Estimated by a model fitted to DFT

ML-estimated r2SCAN+rVV10 run on La(111) bonded to polar orthorhombic hafnia-structured HfO2(100) (remark: this method failed a lab check: a work of adhesion's change between two substrates) finished: interface separation energy = 1.8 J/m²
ML-estimated r2SCAN+rVV10 run on hexagonal Mo2GaC(0001) on top of cubic TaC(100) finished: work of separation per unit area = 3.81 J/m²
ML-estimated r2SCAN+rVV10 run on orthorhombic Ta5B6(010) on top of cubic PbTe(100) (remark: this method failed a lab check: work of separation) finished: work of separation per unit area = 1.42 J/m²
ML-estimated r2SCAN+rVV10 run on cubic Co2MnSi(110) on top of orthorhombic AlTaO4(010) (remark: this method failed a lab check: work of separation) finished: work of separation per unit area = 1.02 J/m²
ML-estimated r2SCAN+rVV10 run on cubic CsF(100) on top of rhombohedral KLaS2(10-14) finished: work of separation per unit area = 0.63 J/m²
ML-estimated r2SCAN+rVV10 run on fcc Al(100) on top of TiSi2(010) (Fddd) finished: work of separation per unit area = 2.45 J/m²
ML-estimated r2SCAN+rVV10 run on tetragonal Si3Ge(110) [diamond structure (100)] on top of orthorhombic Bi2SiO5(100) finished: work of separation per unit area = 3.42 J/m²
ML-estimated r2SCAN+rVV10 run on tetragonal Li2CN2(100) on top of tetragonal ZrO2(001) finished: work of separation per unit area = 1.05 J/m²